Estimates from a network trained on simulations for real and hypothetical materials (not first-principles results):

Crystal & Space group & Functional & Elastic constant C33 [GPa] \\
\hline
RuSi & P-1 & ML-DFT (r2SCAN) & 400 \\
Hf2TiSe6 & C2/m & ML-r²SCAN+rVV10 & 80 \\
Sr4AsNTe & Cmcm & ML-r²SCAN+rVV10 & 91 \\
CaSb2InO6 & P2_1/c & ML-DFT (r2SCAN) & 150 \\
Ba2PtRhSn4 & Amm2 & ML-DFT (r2SCAN) & 80 \\
CaY3Sc8 & P3m1 & ML-DFT (r2SCAN) & 89 \\
Sr2Ag4Zn3Fe & P-4m2 & ML-DFT (r2SCAN) & 75 \\
TaCuGa & R-3m & ML-DFT (r2SCAN) & 327 \\
V9Ga2Sn & Pmmm & ML-DFT (r2SCAN) & 223 \\
BaPdZr & C2/m & ML-DFT (r2SCAN) & 54 \\
V2P2Pd3PtO14 & Cm & ML-r²SCAN+U and HSE06 & 166 \\
Sc2MgNbC & P4/mmm & ML-DFT (r2SCAN) & 241 \\
PtCu2Zn8 & Imm2 & ML-DFT (r2SCAN) & 168 \\
Mg2FeNiGe2 & Ibam & ML-DFT (r2SCAN) & 163 \\
PdCrAsO6 & P4_2nm & ML-r²SCAN+U & 487 \\
KHSeO4 & P21/c & ML-DFT (r2SCAN) & 36 \\
Ba2MnO3(TeO3) & R3 & ML-DFT (r2SCAN) & 155 \\
Hf4RuZn5 & P4/mmm & ML-DFT (r2SCAN) & 172 \\
AcInO3 & R3m & ML-r²SCAN+U & 211 \\
Cs3CuPSe7 & P-1 & ML-r²SCAN+rVV10 & 24 \\
ZnIn2HfN4 & I-42m & ML-DFT (r2SCAN) & 191 \\
Y6FeTi2 & P-62m & ML-DFT (r2SCAN) & 78 \\
LiAlTeSe & Pna2_1 & ML-r²SCAN+rVV10 & 62 \\
YHfOF5 & Pmc2_1 & ML-DFT (r2SCAN) & 217 \\
Cu2ZnTiSe4 & P-42m & ML-r²SCAN+rVV10 & 74 \\
IrCu8 & I4/mmm & ML-DFT (r2SCAN) & 209 \\
ordered Hf0.5Ti0.5O2 & C2/m & ML-DFT (r2SCAN) & 288 \\
CoSb2O6 & C2/m & ML-r²SCAN+U+rVV10 & 187 \\
ThPd2 & I4/mmm & ML-DFT (r2SCAN) & 200 \\
PdGe & P63/mmc & ML-DFT (r2SCAN) & 220 \\
SrY3Mg8 & P3m1 & ML-DFT (r2SCAN) & 79 \\
Sm3Y3Zn4Cu8Ge4 & R-3m & ML-DFT (r2SCAN) & 161 \\